Surrogate-model predictions

compound & system & functional & binding energy (positive if they attract) (Mn_Ga(0) + Zr_Ga(+1) → Mn_Ga–Zr_Ga(+1)) [eV] \\
\hline
wurtzite GaN & complex of Mn on the Ga site and Zr in place of one Ga atom & ML-HSE06 & 0.22 \\